Values estimated by a neural network for materials that may not exist

- AgZn/Si(001), with Te segregation: ML-r²SCAN interfacial energy γ 0.88 J/m2
- TiTe on Ge(110): ML-r²SCAN interfacial energy γ 0.38 J/m2
- Hf5Sn3 on AlP(001): ML-r²SCAN interfacial energy γ 0.42 J/m2
- GdB2/SiGe(001): ML-r²SCAN interfacial energy γ 0.58 J/m2
- Mo2S3/4H-SiC(0001): ML-r²SCAN interfacial energy γ 1.80 J/m2
- ScNi on Si(111), with segregated Hf: ML-r²SCAN interfacial energy γ -0.64 J/m2
- Ni3Sb/BAs(001): ML-r²SCAN interfacial energy γ 0.71 J/m2
- Pd2Si/BeTe(001): ML-r²SCAN interfacial energy γ 1.14 J/m2
- CrP2 on β-Ga2O3(010): ML-r²SCAN interfacial energy γ 1.75 J/m2
- HfNi2Ga/GaSb(110): ML-r²SCAN interfacial energy γ 0.66 J/m2
- Ag3Sn on F-terminated diamond(110): ML-r²SCAN interfacial energy γ -4.06 J/m2
- Y3Ge5/H-terminated diamond(111): ML-r²SCAN interfacial energy γ -0.01 J/m2
- Zr3In/GaN(0001): ML-r²SCAN interfacial energy γ -1.86 J/m2
- Pt2Si/SiGe(110): ML-r²SCAN interfacial energy γ 0.56 J/m2
- Rh2Ge/Ga2AsSb(110): ML-r²SCAN interfacial energy γ 0.39 J/m2
- Ni3Sb on InP(001): ML-r²SCAN interfacial energy γ 0.38 J/m2
- Pd/AlN(10-10): ML-r²SCAN interfacial energy γ 2.01 J/m2
- V2Ga5/Ge(110): ML-r²SCAN interfacial energy γ 1.01 J/m2
- Cr on Ga2AsSb(110): ML-r²SCAN interfacial energy γ 1.54 J/m2
- VSb2 on Ge(110): ML-r²SCAN interfacial energy γ 0.83 J/m2
- W2B on Ga2AsP(110): ML-r²SCAN interfacial energy γ 1.91 J/m2
- TiNi/ZnS(001): ML-r²SCAN interfacial energy γ -0.20 J/m2
- Hf2Cu/GaSb(001): ML-r²SCAN interfacial energy γ 0.26 J/m2
- YAg/GaAs(001): ML-r²SCAN interfacial energy γ -1.43 J/m2
- Co on CdS(10-10): ML-r²SCAN interfacial energy γ 1.83 J/m2
- ErZn12/InP(001): ML-r²SCAN interfacial energy γ 0.51 J/m2
- VZn3/In2AsP(110): ML-r²SCAN interfacial energy γ 0.86 J/m2
- LaS/β-Ga2O3(001): ML-r²SCAN interfacial energy γ -1.84 J/m2
- CuGa2/InAs(110): ML-r²SCAN interfacial energy γ 0.64 J/m2
- VNi2/ZnTe(110): ML-r²SCAN interfacial energy γ 1.28 J/m2
- TiNi2Ga/In2AsP(110): ML-r²SCAN interfacial energy γ 0.57 J/m2
- MgAu on Ga2AsP(001): ML-r²SCAN interfacial energy γ 0.74 J/m2